Estimated by a model fitted to DFT

compound & case & method & binding energy (positive if they attract) (Fermi level at the conduction band's bottom) [eV] \\
\hline
cubic Y2O3 & Li–Se complex (Li_i–Se_O) & ML-predicted DFT-HSE06 & 0.35 \\